Surrogate-model predictions

Within estimated r2SCAN+rVV10, KTaO3(110) [Pm-3m]/CsPbCl3(110) [Pm-3m] is found to have a work of separation of 0.7 J/m².

Within estimated r2SCAN+rVV10, NiSb2(101) [Pnnm]/Rh2S3(100) [Pbcn] (remark: this method failed a lab check: work of separation) is found to have a work of separation of 1.69 J/m².

Within estimated r2SCAN+rVV10, Pm-3m FeRh(100) on P4/mmm NbRu(111) is found to have a work of separation of 4.5 J/m².

Within estimated r2SCAN+rVV10, C2/m SrBi2O4(100) on Fm-3m ZrO2(110) is found to have a work of separation of 0.9 J/m².

Within estimated r2SCAN+rVV10, P63/mmc Os(10-11) on I4/mcm CuAl2(211) is found to have a work of separation of 4.93 J/m².

MgBe2N2(10-11) [P-3m1]/KInTe2(110) [I4/mcm] was studied in estimated r2SCAN+rVV10, where its work of separation equals 0.38 J/m².

Within estimated r2SCAN+rVV10, NiSi2(110) [Fm-3m]/BaSrTi2O6(100) [I4mm] [perovskite (110)] (remark: this method failed a lab check: work of separation) is found to have a work of separation of 1.83 J/m².

TiSe2(0001) [P-3m1]/As2Te3(001) [C2/m] was studied in estimated r2SCAN+rVV10 (remark: this method failed a lab check: work of separation), where its work of separation equals 0.3 J/m².